Estimates for ideal, clean interfaces

Compound & Theory & Remark & Result \\
\hline
polar orthorhombic ZrO₂(100) with an orthorhombic ZrSi(010) overlayer & estimated r2SCAN+rVV10 & this method failed a lab check: work of separation & separation work 1.7 J/m2 \\
Re(0001) on Sr-ended SrHfO₃(010) (orthorhombic perovskite type) & estimated r2SCAN+rVV10 & this method failed a lab check: a work of adhesion's change between two substrates & ideal work of separation (W_sep) 1 J/m2 \\
tetragonal AlInAs₂(100) [zincblende (110)] with a cubic YB₆(110) overlayer & estimated r2SCAN+rVV10 & this method failed a lab check: work of separation & separation work 1.7 J/m2 \\
orthorhombic PrScO₃(100) with a tetragonal Ga₂AsP(112) [zincblende (110)] overlayer & estimated r2SCAN+rVV10 & - & separation work 1.4 J/m2 \\
tetragonal AgInS₂(110) with a cubic Ge(110) overlayer & estimated r2SCAN+rVV10 & - & separation work 1.6 J/m2 \\
body-centered cubic Na(100) with a hexagonal NbN(10-11) overlayer & estimated r2SCAN+rVV10 & - & separation work 1.1 J/m2 \\
Cd(0001) on BaO(110) (rock salt type) & estimated r2SCAN+rVV10 & this method failed a lab check: a work of adhesion's change between two substrates & ideal work of separation (W_sep) 0.9 J/m2 \\
monoclinic As₂Te₃(001) with a tetragonal Cr₅B₃(112) overlayer & estimated r2SCAN+rVV10 & this method failed a lab check: work of separation & separation work 3.1 J/m2 \\
γ-Ni(110) with an orthorhombic IrGe(011) overlayer & estimated r2SCAN+rVV10 & - & separation work 3.6 J/m2 \\
P6/mmm CoSn(20-21) on I4/mmm In(001) & estimated r2SCAN+rVV10 & - & separation work 1.8 J/m2 \\
rhombohedral RbErO₂(0001) with a PbFCl-type LaSF(001) overlayer & estimated r2SCAN+rVV10 & - & separation work 0.2 J/m2 \\
tetragonal NbP(001) with a β-Mn-type Mo₃Al₂C(100) overlayer & estimated r2SCAN+rVV10 & - & separation work 4.5 J/m2 \\
rutile-type IrO₂(101) with a cubic MgAu(110) overlayer & estimated r2SCAN+rVV10 & - & separation work 2.6 J/m2 \\
Fm-3m Cu(111) on Fm-3m Ca(111) & estimated r2SCAN+rVV10 & - & separation work 2.3 J/m2 \\
tetragonal Pd₄Se(100) with a rutile-type RuO₂(101) overlayer & estimated r2SCAN+rVV10 & - & separation work 1.9 J/m2 \\
rhombohedral RbLuO₂(0001) with a hexagonal V₂AlC(0001) overlayer & estimated r2SCAN+rVV10 & this method failed a lab check: work of separation & separation work 0.6 J/m2 \\
Fm-3m KCl(110) on I41/a ZrGeO4(112) & estimated r2SCAN+rVV10 & - & separation work 0.6 J/m2 \\
P6222 NbGe2(10-10) on Fm-3m RbBr(110) & estimated r2SCAN+rVV10 & this method failed a lab check: work of separation & separation work 0.8 J/m2 \\
B2 NdZn(100) with an orthorhombic NiSi(001) overlayer & estimated r2SCAN+rVV10 & - & separation work 3.1 J/m2 \\
Pnma TiB(001) on P42/mmc PtS(101) & estimated r2SCAN+rVV10 & this method failed a lab check: work of separation & separation work 3.3 J/m2 \\
hexagonal Be(10-10) with a cubic AuZn(100) overlayer & estimated r2SCAN+rVV10 & - & separation work 2.6 J/m2 \\
tetragonal FePt(001) with a cubic TbHg(111) overlayer & estimated r2SCAN+rVV10 & - & separation work 3.6 J/m2 \\
cubic Fe₃O₄(100) with a monoclinic Ir₄Si₅(001) overlayer & estimated r2SCAN+rVV10 & - & separation work 2.2 J/m2 \\
monoclinic Nb₂O₅(100) with a cubic TiIr₃(111) overlayer & estimated r2SCAN+rVV10 & this method failed a lab check: work of separation & separation work 2.1 J/m2 \\